{"compound": "amorphous Si24Ga17Se59", "method": "ML-r2SCAN+D3", "remark": "a learned potential made the glass", "estimated band gap excluding tail states [eV]": 2.10}
{"compound": "amorphous Ge₃₈As₁₉S₄₃", "method": "ML-hybrid DFT (HSE06)", "remark": "a learned potential made the glass", "estimated band gap excluding tail states [eV]": 2.03}
{"compound": "amorphous Si65Al29Y6 oxynitride with 8% N", "method": "ML-hybrid DFT (HSE06)", "remark": "a learned potential made the glass", "estimated E_gap (incl. tail states) [eV]": 5.12}
{"compound": "amorphous Ga₂₅As₂₁Se₅₄", "method": "ML-hybrid DFT (HSE06)", "remark": "a learned potential made the glass", "estimated band gap excluding tail states [eV]": 2.24}
{"compound": "amorphous Sb₂₂Te₁₀Se₆₈", "method": "ML-r2SCAN+D3", "remark": "a learned potential made the glass", "estimated band gap excluding tail states [eV]": 1.01}
{"compound": "amorphous Si₀.₆₈Al₀.₁₆Sr₀.₁₆O₁.₁₁₂N₀.₄₃₂", "method": "ML-DFT (r2SCAN)", "remark": "a learned potential made the glass", "estimated E_gap (incl. tail states) [eV]": 3.58}
{"compound": "amorphous Mg54Si46 oxynitride with 40% N", "method": "ML-DFT (r2SCAN)", "remark": "a learned potential made the glass", "estimated E_gap (incl. tail states) [eV]": 3.06}
{"compound": "amorphous Se₃₇Sb₁₈Te₄₅", "method": "ML-r2SCAN+D3", "remark": "a learned potential made the glass", "estimated band gap excluding tail states [eV]": 0.94}
{"compound": "amorphous Al₀.₅Si₀.₅O₀.₈₉₃N₀.₅₇₁", "method": "ML-DFT (r2SCAN)", "remark": "a learned potential made the glass", "estimated E_gap (incl. tail states) [eV]": 3.39}
{"compound": "amorphous 88.7Ga₂O₃–11.3MgO (mol%)", "method": "ML-hybrid DFT (HSE06)", "remark": "a learned potential made the glass", "estimated E_gap (incl. tail states) [eV]": 4.07}
{"compound": "amorphous As₃₁Ge₂₄Te₄₀Se₅", "method": "ML-hybrid DFT (HSE06)", "remark": "a learned potential made the glass", "estimated band gap excluding tail states [eV]": 1.41}
{"compound": "amorphous Si82Al18 oxynitride with 7% N", "method": "ML-hybrid DFT (HSE06)", "remark": "a learned potential made the glass", "estimated E_gap (incl. tail states) [eV]": 5.43}